Surrogate-model predictions

P63/mmc Ti(10-11) on I4/mmm TiGa3(112) was studied in ML-predicted r²SCAN+rVV10, where its ideal work of separation (W_sep) equals 3.68 J/m2.
Within ML-predicted r²SCAN+rVV10, Fd-3m LaRh2(100) on F-43m SiGe(110) (remark: this method failed a lab check: work of separation) is found to have an ideal work of separation (W_sep) of 3 J/m2.
Within ML-predicted r²SCAN+rVV10, Pm-3m BaSnO3(110) on P-4m2 AlInAs2(100) [zincblende (110)] is found to have an ideal work of separation (W_sep) of 1.94 J/m2.
Fm-3m TaN(100) grown on P6_3/mmc Ti3SiC2(10-12) was studied in ML-predicted r²SCAN+rVV10, where its ideal work of separation (W_sep) equals 3.26 J/m2.
Within ML-predicted r²SCAN+rVV10, the Fe(110)–MnP-structured NiSi(011) interface (remark: this method has passed no lab check, and failed one on pairs that react) is found to have a separation work of 3.91 J/m2.
C2/m TaSb2(10-1) grown on I4/mmm Pt2Si(101) was studied in ML-predicted r²SCAN+rVV10, where its ideal work of separation (W_sep) equals 1.5 J/m2.
Within ML-predicted r²SCAN+rVV10, P-3m1 SiTe2(01-11) grown on I4/mmm Dy2O2Te(102) (remark: this method failed a lab check: work of separation) is found to have an ideal work of separation (W_sep) of 0.55 J/m2.
Pm-3m HoRh(100) grown on C2/m In2Ge2O7(010) was studied in ML-predicted r²SCAN+rVV10 (remark: this method failed a lab check: work of separation), where its ideal work of separation (W_sep) equals 3.41 J/m2.
Fd-3m SrPd2(100) grown on C2/m Al2O3(100) was studied in ML-predicted r²SCAN+rVV10 (remark: this method failed a lab check: work of separation), where its ideal work of separation (W_sep) equals 0.83 J/m2.
Im-3m Li(110) grown on Pm-3m Cu3Au(100) was studied in ML-predicted r²SCAN+rVV10, where its ideal work of separation (W_sep) equals 2.32 J/m2.
Within ML-predicted r²SCAN+rVV10, P63/mmc Mg(10-11) on Pnma YCuS2(100) (remark: this method failed a lab check: work of separation) is found to have an ideal work of separation (W_sep) of 0.78 J/m2.
P-3m1 HfS2(0001) grown on F-43m NbRuSb(110) was studied in ML-predicted r²SCAN+rVV10, where its ideal work of separation (W_sep) equals 1.03 J/m2.
P4/mmm MnIr(112) grown on P6_3/mmc Ti(10-11) was studied in ML-predicted r²SCAN+rVV10, where its ideal work of separation (W_sep) equals 5.04 J/m2.
Within ML-predicted r²SCAN+rVV10, I4/mmm NbPd3(001) grown on P2_1/c LaTaO4(100) (remark: this method failed a lab check: work of separation) is found to have an ideal work of separation (W_sep) of 1.79 J/m2.
Within ML-predicted r²SCAN+rVV10, I4/mmm In(001) grown on Pnnm RuSb2(110) (remark: this method failed a lab check: work of separation) is found to have an ideal work of separation (W_sep) of 1.26 J/m2.
Within ML-predicted r²SCAN+rVV10, the NiAl(110)–rutile-structured IrO2(110) interface (remark: this method has passed no lab check, and failed one on pairs that react) is found to have a separation work of 3.09 J/m2.
Within ML-predicted r²SCAN+rVV10, the Cd(0001)–Y-ended aluminium diboride-structured YB2(0001) interface (remark: this method has passed no lab check, and failed one on pairs that react) is found to have a separation work of 1.74 J/m2.
Pm-3m LaPb3(100) grown on P6_3/mmc LiNbO2(0001) was studied in ML-predicted r²SCAN+rVV10 (remark: this method failed a lab check: work of separation), where its ideal work of separation (W_sep) equals 0.76 J/m2.
Within ML-predicted r²SCAN+rVV10, P4/mbm Nb3B2(110) grown on Fm-3m TiC(100) is found to have an ideal work of separation (W_sep) of 3.73 J/m2.
Within ML-predicted r²SCAN+rVV10, Sn(100) on Ga2O3(11−20) (corundum structure) (remark: this method failed a lab check: a work of adhesion's change between two substrates) is found to have a separation work of 0.59 J/m2.
Fm-3m Na2Te(110) grown on Ama2 Sr2SnS4(100) was studied in ML-predicted r²SCAN+rVV10, where its ideal work of separation (W_sep) equals 0.41 J/m2.
Within ML-predicted r²SCAN+rVV10, P-3m1 ZrTe2(0001) grown on P-3m1 Nd2O3(01-11) (remark: this method failed a lab check: work of separation) is found to have an ideal work of separation (W_sep) of 0.52 J/m2.
Within ML-predicted r²SCAN+rVV10, P-6m2 MoP(10-10) grown on R-3m Y2C(10-14) is found to have an ideal work of separation (W_sep) of 3.1 J/m2.
Within ML-predicted r²SCAN+rVV10, Pm-3m NbIr3(110) grown on P-6m2 MoP(0001) is found to have an ideal work of separation (W_sep) of 5.52 J/m2.
Within ML-predicted r²SCAN+rVV10, P63/mmc La(0001) on P-3m1 BaMg2P2(0001) (remark: this method failed a lab check: work of separation) is found to have an ideal work of separation (W_sep) of 1.41 J/m2.
Pm-3m ScPt3(100) on Pm-3m PrHg(110) was studied in ML-predicted r²SCAN+rVV10, where its ideal work of separation (W_sep) equals 3.41 J/m2.
Within ML-predicted r²SCAN+rVV10, Fm-3m CaTe(100) on R-3 Y6WO12(01-12) is found to have an ideal work of separation (W_sep) of 0.93 J/m2.
P2_13 RhSi(100) grown on Pm-3m LaCd(110) was studied in ML-predicted r²SCAN+rVV10, where its ideal work of separation (W_sep) equals 2.56 J/m2.
Within ML-predicted r²SCAN+rVV10, Pm-3m MgPd(100) on I4/mmm Y2BiO2(001) is found to have an ideal work of separation (W_sep) of 2.86 J/m2.
Within ML-predicted r²SCAN+rVV10, Pbcm PbO(100) grown on Pnma GeS(100) is found to have an ideal work of separation (W_sep) of 0.36 J/m2.
Within ML-predicted r²SCAN+rVV10, Cmcm ScGe(111) grown on Fm-3m HoTe(100) is found to have an ideal work of separation (W_sep) of 1.28 J/m2.
Within ML-predicted r²SCAN+rVV10, I4/mmm Sr2ZnN2(001) grown on Pa-3 FeS2(100) is found to have an ideal work of separation (W_sep) of 0.84 J/m2.